Surrogate-model predictions

- TiAl(001) [P4/mmm]/SrHfO3(010) [Pnma] junction: ML-r2SCAN+rVV10 (remark: this method failed a lab check: work of separation) work of separation 2.7 J/m²
- Pm-3m KMgF3(110) on Cmce BaSiN2(010): ML-r2SCAN+rVV10 work of separation 0.5 J/m²
- Nb(110) coating on TaN(10−10) (tungsten carbide type): ML-r2SCAN+rVV10 (remark: this method has passed no lab check, and failed one on pairs that react) work of separation 3.8 J/m²
- PdTe2(0001) [P-3m1]/TaAs(001) [I41md] junction: ML-r2SCAN+rVV10 work of separation 2.4 J/m²